Estimated by a model fitted to DFT

formula & space group & system & theory & remark & result \\
\hline
CuAu-I ordered InGaAs2 & P-4m2 & Na on In's site next to Ta on Ga's site, an ordered alloy & surrogate HSE06 & - & neutral complex dissociation energy 1.92 eV \\
W & Im-3m & Fe(W) diffusing via V(W), bcc & ML-estimated r2SCAN & - & hopping barrier for long-range diffusion 1.9 eV \\
monoclinic ZrO2 & - & vacancy on the Zr sublattice and Re at a site normally held by Zr side by side & surrogate HSE06 & - & binding energy (positive if they attract) (between neutral defects) 4.67 eV \\
Hf0.5Zr0.5O2 in hafnia's polar orthorhombic form, with Hf and Zr in alternate (001) planes & - & nearest-neighbor pair of Ti on the Hf site and Be at a Zr site & ML-predicted HSE06 & shallow levels aren't counted & ε(-2/-3) − E_V 4.12 eV \\
monoclinic HfO2 & - & In on Hf's site next to interstitial Na & surrogate HSE06 & - & reaction energy gain for In_Hf(-1) + Na_i(-1) → In_Hf–Na_i(-2) 0.39 eV \\
wurtzite BeO & - & F interstitial as a nearest neighbour of the Mo-on-Be substitution & ML-estimated HSE06 & - & pair binding energy for a Fermi level at mid-gap 1.64 eV \\
germanium & - & one Ag atom in place of a host Ge atom and a single H interstitial side by side & ML-estimated HSE06 & - & binding energy (positive if they attract) (between neutral defects) 1.53 eV \\
zinc-blende SiGe & F-43m & arsenic replacing a germanium atom paired with bismuth replacing a germanium atom, an ordered alloy & ML-HSE06 & - & binding energy (positive if they attract) (As_Ge(+1) + Bi_Ge(+1) + 2 e⁻ → As_Ge–Bi_Ge(0)) 0.07 eV \\
zinc-blende InP & - & Mn_In-Si_P pair & surrogate HSE06 & - & pair binding energy at total charge -1 0.29 eV \\
ZnS & F-43m & -1 state of Br_i, zinc-blende & ML-estimated r2SCAN & - & migration barrier 0.6 eV \\
wurtzite GaN & - & C on the N site paired with a F atom at an interstitial site & ML-estimated HSE06 & shallow levels aren't counted & E(+4/+2) − E_VBM 0.36 eV \\
2H-MoS2 & - & single As atom replacing Mo immediately neighbouring a single C atom replacing Mo & estimated HSE06 & shallow levels aren't counted & transition level above valence band (0/-1) 0.32 eV \\
Si2N2O & Cmc21 & Cl_N-Co_i pair & ML-predicted HSE06 & - & binding energy of the complex formed via Cl_N(+2) + Co_i(+1) → Cl_N–Co_i(+3) -1.51 eV \\
alpha-Al2O3 & R-3c & 1NN complex of one W atom in place of a host Al atom with a single W atom replacing Al & ML-predicted HSE06 & - & stabilization energy of the pair in W_Al(-1) + W_Al(0) → W_Al–W_Al(-1) 1.54 eV \\
C & Fd-3m & H interstitial beside Lu at a C site & surrogate HSE06 & shallow levels aren't counted & (-1/-2) level measured from the valence band maximum 5.17 eV \\
bixbyite Sc2O3 & - & Co on interstitial sites in the +3 charge state & surrogate r2SCAN & - & kinetic barrier to long-range diffusion 1.96 eV \\
HfSiO4 & I41/amd & interstitial Mn diffusion, zircon-type, charge +1 & ML-predicted HSE06 & - & diffusion barrier 0.57 eV \\
rhombohedral LaAlO3 & - & Ni-on-La substitution paired with Mn at a site normally held by Al at nearest-neighbour distance & surrogate HSE06 & - & binding energy (attraction positive) for Mn_Al(+2) + Ni_La(+1) → Mn_Al–Ni_La(+3) 0.3 eV \\
ZnSe & F-43m & migration of interstitial platinum, zinc-blende, charge +2 & estimated r2SCAN & - & migration barrier 0.78 eV \\
4H-SiC & - & Au at a site normally held by C next to Ga substituting for Si & ML-HSE06 & - & binding energy (positive if they attract) (Au_C(+1) + Ga_Si(0) → Au_C–Ga_Si(+1)) 1.59 eV \\
β-Ga2O3 & C2/m & P_Ga-H_i pair & estimated HSE06 & - & binding energy (positive if they attract) (Fermi level at mid-gap) -0.47 eV \\
cuprite Cu2O & - & Ga on the Cu site next to interstitial Mn & ML-estimated HSE06 & - & binding energy (positive if they attract) (Ga_Cu(+1) + Mn_i(+1) → Ga_Cu–Mn_i(+2)) -0.01 eV \\
tetragonal SrTiO3 & - & Te atom at an interstitial site with charge +6 & ML-predicted r2SCAN & - & energy barrier for diffusion (excluding formation) 2.8 eV \\
silicon & - & interstitial F next to interstitial Na & surrogate HSE06 & - & binding energy (positive if they attract) (between neutral defects) 1.5 eV \\
fluorite CaF2 & - & Ga occupying one Ca site immediately neighbouring substitutional Cl on the F site & ML-estimated HSE06 & - & energy released by the reaction Cl_F(0) + Ga_Ca(-1) → Cl_F–Ga_Ca(-1) 0.93 eV \\
rutile GeO2 & - & W in interstitial configuration in charge state +2 & ML-HSE06 & - & migration enthalpy 2.14 eV \\
α-quartz SiO2 & - & Hf_Si-Na_Si pair & surrogate HSE06 & shallow levels aren't counted & transition level above valence band (+1/0) 1.58 eV \\
hexagonal La2O3 & P-3m1 & interstitial K with C at a site normally held by La as its nearest neighbour & ML-predicted HSE06 & shallow levels aren't counted & transition level above valence band (+2/-2) 3.85 eV \\
ZrSiO4 & I41/amd & substitutional Cu on the Si site with one P atom in place of a host Si atom as its nearest neighbour & ML-HSE06 & shallow levels aren't counted & CBM-referenced depth of ε(+1/0) 5.19 eV \\
MgO & Fm-3m & nearest-neighbor pair of interstitial Cu and a V_O vacancy & estimated HSE06 & - & defect-pair binding energy for v_O(0) + Cu_i(0) → v_O–Cu_i(0) 1.78 eV \\
zinc-blende ZnTe & - & manganese substituting for zinc paired with a tellurium vacancy & estimated HSE06 & shallow levels aren't counted & transition level above valence band (+1/0) 1.24 eV \\
anatase TiO2 & I41/amd & Hf-on-Ti substitution next to a vacancy left by a missing Ti atom & surrogate HSE06 & shallow levels aren't counted & distance of the +1/0 level below the conduction band 2.81 eV \\